Machine-learning estimates for real and hypothetical materials (not first-principles results):

formula & symmetry & case & theory & remark & result \\
\hline
ferroelectric orthorhombic zirconia & - & substitutional iodine on the oxygen site (I$_\text{O}$) & an ML model of the study of a defect (r2SCAN, against HSE06's band edges, with one trapped carrier's self-interaction removed) & further charges may be stable & defect formation energy at mid-gap under the most favorable growth conditions 3.14 eV \\
InPu2F8 & Cm & - & ML-DFT-r2SCAN & - & G 25.1 GPa \\
Bi$_{4}$Ni$_{3}$O$_{10}$ & Cmce & one bismuth and one nickel atom with their lattice sites swapped, charge: 0 & ML-r2SCAN+U & - & ΔE for site exchange of a nearby atom pair 1.79 eV \\
As$_{2}$Ba$_{3}$GeP$_{3}$Sn & C2/m & - & ML-DFT-r2SCAN & - & bulk modulus K 40.5 GPa \\
AlBrClF$_{4}$Fe & P4/nmm & - & ML-DFT-HSE06 & - & predicted band-gap energy 2.38 eV \\
orthorhombic ruthenium diboride & - & neutral ruthenium vacancy (V$_\text{Ru}$), Ru-rich & ML-DFT-r2SCAN & - & formation energy 3.85 eV \\
Rb4ThMo4O16 & C2/c & interstitial Cu & ML-r2SCAN with HSE06 band edges & further charges may be stable & trap level E$_{t}$ − E$_{v}$ (+/0) 3.92 eV \\
In$_{0.9375}$Ga$_{0.0625}$As/In$_{0.5}$Al$_{0.5}$As$_{0.4375}$Sb$_{0.5625}$ heterostructure, pseudomorphic on InAs(001) & - & - & ML-HSE06+SOC & this method failed a lab check & ΔE$_{c}$ (second layer relative to the first layer) 0.94 eV \\
Y (0001)/B-terminated TiB$_{2}$ (0001) interface & - & - & ML-r2SCAN+rVV10 & this method failed a lab check & interfacial cleavage energy 5.31 J m-2 \\
amorphous Si91Ca9 oxynitride with 15% N & - & - & ML-r2SCAN+rVV10 & a learned potential made the glass & mass density ρ$_{m}$ 2.45 g/cc \\
hexagonal Co (0001)/orthorhombic GeAsSe (001) & - & - & ML-r2SCAN+rVV10 with HSE06 band edges & this method failed a lab check & electron barrier height 1.02 eV \\
Y4Te3S4 & C2/m & - & ML-r2SCAN+rVV10 & - & bulk modulus K 54 GPa \\
amorphous 69Al$_{2}$O$_{3}$–27.6SiO$_{2}$–3.4B$_{2}$O$_{3}$ (mol%) & - & - & ML-r2SCAN with HSE06's shift & a learned potential made the glass; this method failed a lab check & predicted Tauc optical gap 5.84 eV \\
largely disordered ScV on amorphous ZrO2 with 7 O/nm² between them & - & - & ML-DFT-r2SCAN & a learned potential made the glass & work per unit area to separate the interface without relaxation 3.98 J m-2 \\
loellingite iron diarsenide & - & substitutional tin on the arsenic site (Sn$_\text{As}$), in the growth that favours it most & ML-r2SCAN with HSE06 band edges & further charges may be stable & formation energy with the Fermi level at midgap 1.35 eV \\
orthorhombic potassium calcium fluoride & Pnma & substitutional sulfur on the fluorine site (S$_\text{F}$) & ML-r2SCAN with HSE06 band edges & further charges may be stable & trap level E$_{t}$ − E$_{v}$ (+/0) 3.48 eV \\